PtAg6CrAlO8 [P42nm]
functional: ML-HSE
predicted band gap: 1.63 eV

La0.5Bi0.5Al0.75Sc0.25O3/LaxBi1−xGaO3 (x = 0.5) grown on NdScO3(001)
functional: an ML model of a dielectric-dependent hybrid+SOC
remark: this method failed a lab check
electron barrier from the first layer into the second: 0.23 eV